Estimates only: a machine-learned model predicted what each named method would give, and no value below is a calculation or measurement. Some random noise has been added.

The value we adopt for the ML-estimated r²SCAN segregation energy (dopant energy at the best interface site minus that inside the semiconductor) of Os (hcp) on Si (111) with the N-on-Si substitution at the interface (remark: an idealized interface) is -2.1 eV.
The ML-estimated r²SCAN value of the segregation energy (negative when the best interface site is more stable than a site inside the semiconductor) for the ZrSi/Si (110) heterointerface hosting C at an interstitial site (remark: an idealized interface) is -1.7 eV.
We consider a substitutional Se atom where ScGe (CrB type) meets Ge (111) (remark: an idealized interface), for which the ML-estimated r²SCAN dopant segregation energy is -2.82 eV.
The value we adopt for the ML-estimated r²SCAN solute segregation energy (energy with the dopant at its preferred interface site less that with it in the semiconductor) of B on a host lattice site in the interfacial region of VIr3 (relaxed from COD 1538096)/Ge (001) (remark: an idealized interface) is about -1.1 eV.
